At the ML-r2SCAN level, Zn2SSe [Fdd2] shows an electronic contribution to the dielectric constant from r2SCAN of 5.96.

According to ML-r2SCAN+rVV10, VP2S6 [R3] has a ħω_p of 0.69 eV.